C4H6GaN3 (I-42d, #122) by ML-r²SCAN+rVV10 → estimated band gap volume deformation potential 2.0 eV
NdIr2 (Fd-3m) by ML-r2SCAN meta-GGA → Im ε_inter at ħω = 5 eV 9
TlAgBi4S7 (Cm, #8) by ML-r2SCAN meta-GGA → valence-band density-of-states effective mass 1.4 m_e
BaSc3Co3TiO12 (R3, #146), at 300 K by ML-r²SCAN+U → heat-capacity-weighted anharmonic linewidth-to-frequency ratio in percent 1.4
Mn2CoGeC (P4/mmm, #123) by ML-r2SCAN meta-GGA → minimum unscreened plasma frequency 3.1 eV
Sc5Si3 (P63/mcm) by ML-r2SCAN meta-GGA → Im ε_inter at ħω = 0.5 eV 28
Pr2In5Ge (Cmcm, #63) by ML-r2SCAN meta-GGA → Im ε_inter at ħω = 1.5 eV 36
K2UTiIn2ICl6 (P-1, #2) by ML-r²SCAN+U shifted to the HSE06 gap → ideal PCE at 0.5 μm absorber thickness (direct transitions only) 21 %
GaHf4N3 (P63/mmc, #194) by ML-r2SCAN meta-GGA → reflectance (λ = 633 nm) 65 %
MoNb4V (P-3m1, #164) by ML-r2SCAN meta-GGA → saturation magnetisation μ_0M_s 0.01 T
GeAs4Se7 (P-3m1, #164), S(i) by ML-r²SCAN+rVV10, against HSE06's band edges → deepest defect level measured from the nearest band edge 0.21 eV
Sr2Ag2TeGe (P-6m2, #187) by ML-r²SCAN+rVV10 → valence-band density-of-states effective mass 0.5 m_e
YSiP2O6 (R3) by ML-r²SCAN+U → C44 24 GPa
NiP4S6O (C2/m, #12), at 300 K by ML-r2SCAN meta-GGA → percent 4-phonon contribution to τ⁻¹ of heat-carrying phonons 17
InPO4 (Pnma) by ML-r²SCAN+U and HSE06 → centre of the most intense infrared absorption band 996 cm⁻¹
CdGaF5 (C2/c, #15) by ML-r2SCAN meta-GGA → refractive index n 1.50
KAlWO5 (C2/c) by ML-r2SCAN meta-GGA → vibrational zero-point energy 73 meV/atom
Ca2Re3Sb5Pd2Rh2 (P-6m2, #187) by ML-r2SCAN meta-GGA → Im ε_inter at ħω = 5 eV 9
Gd3MnGaS7 (Pm), at 300 K by ML-r2SCAN meta-GGA → percentage of κ_lat carried by phonon coherences 14
Mg8Rh4B (Fd-3m) by ML-r2SCAN meta-GGA → longitudinal speed of sound 5.3 km s⁻¹
Tl2MnIrO8 (Cmmm, #65) by ML-r2SCAN meta-GGA → bandwidth of the spin-wave dispersion 83 meV
NH4PbCl3 (R3, #146) by ML-r2SCAN meta-GGA → ΔH_f (incl. SOC) -0.9 eV atom⁻¹
Li2PbSnBr6 (R3, #146) by ML-r²SCAN+rVV10 → valence-band density-of-states effective mass 3.3 m_e
C13H11F6O4As (P21/m, #11) by ML-r²SCAN+rVV10 shifted to the HSE06 gap → long-wavelength refractive index 1.7